ML estimates for possibly hypothetical materials (not calculations).

ML-DFT (r2SCAN) run on La gate electrode on a-Al2O3, with 2 O/nm² at the interface (remark: a learned potential made the glass; this method failed a lab check) finished: effective metal work function = 3.4 eV
an ML model of a dielectric-dependent hybrid with spin–orbit coupling run on β-Al0.75In0.5Ga0.75O3/β-Al0.25Ga1.75O3 on β-Al1.25In0.25Ga0.5O3(010) (remark: this method failed a lab check) finished: barrier height for electrons going from β-Al0.75In0.5Ga0.75O3 to β-Al0.25Ga1.75O3 = 0.4 eV
ML-r2SCAN+rVV10 with HSE06 band edges run on Ccce AuSn4(010) on P6322 SrTa4O11(10-12) (remark: this method failed a lab check) finished: ΦBn = 1.3 eV
ML-r2SCAN with HSE06 band edges run on ordered Hf0.875Ti0.125O2 [P1], Nb dopant on a Hf site, optimal growth conditions for forming the defect (remark: further charges may be stable) finished: defect formation energy E^f for a mid-gap Fermi level = -0.2 eV
an ML model of a dielectric-dependent hybrid with spin–orbit coupling run on β-Al0.5In0.25Ga1.25O3/β-Al1.25In0.25Ga0.5O3, (001) orientation, at the in-plane lattice constant of β-Ga2O3 (remark: this method failed a lab check) finished: barrier height for holes going from β-Al0.5In0.25Ga1.25O3 to β-Al1.25In0.25Ga0.5O3 = 0.3 eV
ML-hybrid DFT (HSE06) run on (001) Ba3Te2O7 surface [C2/c], from the bulk band edges finished: valence band maximum below the vacuum level = 4.6 eV
ML-DFT (r2SCAN) run on AsO2F [Amm2] finished: me* = 0.5 m_e
ML-HSE06 with spin–orbit coupling run on Ga0.0625Al0.9375N/In0.0625Al0.1875Ga0.75N, (0001) orientation, at the in-plane lattice constant of GaN (remark: this method failed a lab check) finished: barrier height for holes going from Al0.9375Ga0.0625N to In0.0625Al0.1875Ga0.75N = -0.4 eV